Approximate values: calculated results with some random noise added.

Here the (+5/+4) level relative to the valence band maximum for the N–Cu complex (N(O)–Cu(i)) in monoclinic hafnia (#14) (remark: N_O–Cu_i(+5) may not be converged) is given by approximate DFT-r2SCAN as -0.10 eV.
In the approximate DFT-HSE06 description of the Ga–Zn complex (Ga(Sb)–Zn(Ga)) in zinc-blende gallium antimonide (#216) (remark: Ga_Sb(0) may not be converged), the binding energy E_b (neutral pair from neutral constituents, energy cost of separating the pair) is about 0.36 eV.
Method: approximate DFT-HSE06; property: barrier to migration in the [0 1 0] direction; structure: migration of the Sc(Ga)–Va(Ga) pair in β-gallium(III) oxide (q = -3) (remark: r2SCAN's barrier changed by -0.47 eV from the smaller supercell to the larger, so it may not be converged in the cell's size); value: 2.1 eV.
For interstitial Ta diffusion in rutile tin dioxide (q = +5) (remark: r2SCAN's barrier changed by -0.42 eV from the smaller supercell to the larger, so it may not be converged in the cell's size; The lowest form's or the saddle's largest moves, in the smaller cell and then in HSE06, add up to over 0.8 Å, so HSE06's value is less sure), we find the approximate DFT-r2SCAN upper limit on E_mig for (0 0 1) in-plane diffusion to be about 1.36 eV.
The approximate DFT-HSE06 prediction for the segregation energy from bulk GaAs of P replacing As at the interface between Al0.5Ga0.5As and the GaAs(001) substrate (sheet concentration of 1.56×10¹⁴ atoms/cm²) is -0.1 eV.
Applied to the Zr–H complex (Zr(Hf)–H(i)) in baddeleyite-type hafnia, approximate PBE0 gives the binding energy E_b (Zr(Hf)^{×} + H(i)′ → (Zr(Hf)–H(i))′, energy cost of separating the pair) as about 0.09 eV.
Approximate DFT-r2SCAN puts the formation energy of a vacancy for Zn migration by the vacancy mechanism in Pt (Fm-3m, fcc, on Pt's site, paired with a vacancy of Pt) at about 0.66 eV.
Within approximate DFT-HSE06, the (+3/+2) level relative to the valence band maximum for Mo incorporated on the In sublattice in bixbyite indium(III) oxide comes to about 1.3 eV.
Approximate DFT-r2SCAN puts the metastable (-1/-2) level relative to the valence band maximum for the Al–Al complex (Al(Hf)–Al(Hf)) in m-hafnia at about -0.4 eV.
The approximate r²SCAN+rVV10 with HSE06 band edges data give the CBO (top layer relative to the bottom layer) for a vertical gallium(II) sulfide/bismuth triiodide heterostructure of monolayers as 1.11 eV.
The approximate DFT-HSE06 value of the binding energy E_b (neutral pair from neutral constituents, energy cost of separating the pair) for Zr on Y's site next to a vacancy of Y in cubic Y2O3 (Ia-3) is 3.7 eV.
Method: approximate DFT-r2SCAN; property: binding energy E_b (B(N)′ + C(N)′ → (B(N)–C(N))′′, energy cost of separating the pair); structure: B on N's site next to C on N's site in h-BN (P63/mmc); value: -0.57 eV.
